## Al(111)/β-NaFeO2-type MgSiN2(100) interface
ML-r2SCAN+rVV10 results
remark: this method failed a lab check
ideal work of separation: 1.96 J m-2